amorphous Si68Ga24Fe8 oxide / ML-r2SCAN+rVV10 (remark: a learned potential made the glass) / density 2.82 g/cm³
amorphous Ge–Te–S (10 at.% Ge, 83 at.% Te and 7 at.% S) / ML-r2SCAN+rVV10 (remark: a learned potential made the glass) / density 5.42 g/cm³
amorphous HfNbLaO$_{x}$ (Hf:Nb:La = 65:26:9) / ML-r2SCAN+rVV10 (remark: a learned potential made the glass) / density 7.78 g/cm³
amorphous La-Al-O-N (cation ratio La:Al = 89:11, N/(N+O) = 0.34) / ML-r2SCAN+rVV10 (remark: a learned potential made the glass) / density 5.95 g/cm³
amorphous Ni62Al22Nb13Ta3 / ML-DFT (r2SCAN) (remark: a learned potential made the glass) / density 8.00 g/cm³
amorphous Fe–Ga–Si (72 at.% Fe, 9 at.% Ga and 19 at.% Si) / ML-DFT (r2SCAN) (remark: a learned potential made the glass) / density 7.09 g/cm³
amorphous Ca78Mg17La5 / ML-DFT (r2SCAN) (remark: a learned potential made the glass) / density 2.05 g/cm³
amorphous Ni–Nb–B (41 at.% Ni, 25 at.% Nb and 34 at.% B) / ML-DFT (r2SCAN) (remark: a learned potential made the glass) / density 7.88 g/cm³
amorphous BiZnAlO$_{x}$ (Bi:Zn:Al = 59:23:18) / ML-r2SCAN+rVV10 (remark: a learned potential made the glass) / density 7.34 g/cm³
amorphous Hf-B-Ba-O-N (cation ratio Hf:B:Ba = 56:25:19, N/(N+O) = 0.09) / ML-r2SCAN+rVV10 (remark: a learned potential made the glass) / density 7.03 g/cm³
amorphous W–Ag–Ge–S (23 at.% W, 18 at.% Ag, 17 at.% Ge and 42 at.% S) / ML-r2SCAN+rVV10 (remark: a learned potential made the glass) / density 7.50 g/cm³
amorphous aluminum yttrium silicon oxide (Y/(Al+Y+Si) = 0.15, Si/(Al+Y+Si) = 0.08) / ML-r2SCAN+rVV10 (remark: a learned potential made the glass) / density 3.45 g/cm³
amorphous Ti84Ga16 oxide / ML-r2SCAN+rVV10 (remark: a learned potential made the glass) / density 4.08 g/cm³
amorphous ZnLaO$_{x}$ (Zn:La = 66:34) / ML-r2SCAN+rVV10 (remark: a learned potential made the glass) / density 5.91 g/cm³
amorphous W69B22Nb9 / ML-DFT (r2SCAN) (remark: a learned potential made the glass) / density 16.02 g/cm³
amorphous Y-Bi-O-N (cation ratio Y:Bi = 91:9, N/(N+O) = 0.48) / ML-r2SCAN+rVV10 (remark: a learned potential made the glass) / density 5.34 g/cm³
amorphous Ag–Si–Te (23 at.% Ag, 14 at.% Si and 63 at.% Te) / ML-r2SCAN+rVV10 (remark: a learned potential made the glass) / density 6.09 g/cm³
amorphous Al33Si30Ba20B17 oxide / ML-r2SCAN+rVV10 (remark: a learned potential made the glass) / density 3.22 g/cm³
amorphous Al-Si-O-N (cation ratio Al:Si = 59:41, N/(N+O) = 0.67) / ML-r2SCAN+rVV10 (remark: a learned potential made the glass) / density 3.06 g/cm³
amorphous SnGaInZnO$_{x}$ (Sn:Ga:In:Zn = 44:33:12:11) / ML-r2SCAN+rVV10 (remark: a learned potential made the glass) / density 6.20 g/cm³
amorphous silicon aluminum strontium oxide (Al/(Si+Al+Sr) = 0.17, Sr/(Si+Al+Sr) = 0.03) / ML-r2SCAN+rVV10 (remark: a learned potential made the glass) / density 2.36 g/cm³
amorphous Si69Al20Te11 oxide / ML-r2SCAN+rVV10 (remark: a learned potential made the glass) / density 2.70 g/cm³
amorphous Ti-Al-Zr-O-N (cation ratio Ti:Al:Zr = 61:27:12, N/(N+O) = 0.5) / ML-r2SCAN+rVV10 (remark: a learned potential made the glass) / density 4.15 g/cm³
amorphous Fe–Zr–Ni (76 at.% Fe, 13 at.% Zr and 11 at.% Ni) / ML-DFT (r2SCAN) (remark: a learned potential made the glass) / density 7.64 g/cm³